Q: What does ML-DFT (r2SCAN) give for In0.53Ga0.38Sn0.09O1.545 glass (remark: a learned potential made the glass)?
A: The static relative permittivity is 14.5.

Q: What does ML-DFT (r2SCAN) give for Sn0.75Zr0.12Zn0.07In0.06O1.9 glass (remark: a learned potential made the glass)?
A: The static relative permittivity is 15.5.

Q: What does ML-DFT (r2SCAN) give for Al0.61Hf0.25Y0.14OxNy glass (N/(N+O) = 0.09) (remark: a learned potential made the glass)?
A: The static relative permittivity is 13.0.

Q: What does ML-DFT (r2SCAN) give for Sn0.78Al0.16In0.06O1.89 glass (remark: a learned potential made the glass)?
A: The static relative permittivity is 14.0.

Task: estimate the ML-DFT (r2SCAN) result for Se12Si34Te54 glass (remark: a learned potential made the glass).
Answer: static relative permittivity 9.4

Q: What does ML-DFT (r2SCAN) give for Ge0.54Mg0.28Si0.18OxNy glass (N/(N+O) = 0.05) (remark: a learned potential made the glass)?
A: The static relative permittivity is 7.8.

Q: What does ML-DFT (r2SCAN) give for Ta0.43La0.21Sr0.2Ba0.16O1.75 glass (remark: a learned potential made the glass)?
A: The static relative permittivity is 16.4.

Task: estimate the ML-DFT (r2SCAN) result for Si0.59Ba0.21Ti0.16B0.04O1.77 glass (remark: a learned potential made the glass).
Answer: static relative permittivity 8.2

Q: What does ML-DFT (r2SCAN) give for amorphous Ge84Ir13Ga3 oxide (remark: a learned potential made the glass)?
A: The static relative permittivity is 6.38.

Task: estimate the ML-DFT (r2SCAN) result for amorphous Sb47Ti40Ge8Bi5 oxide (remark: a learned potential made the glass).
Answer: static relative permittivity 18.5

Q: What does ML-DFT (r2SCAN) give for Sr0.41Bi0.33Al0.26O1.295 glass (remark: a learned potential made the glass)?
A: The static relative permittivity is 14.0.

Q: What does ML-DFT (r2SCAN) give for Zr0.52Ti0.34B0.09Nb0.05O1.98 glass (remark: a learned potential made the glass)?
A: The static relative permittivity is 23.5.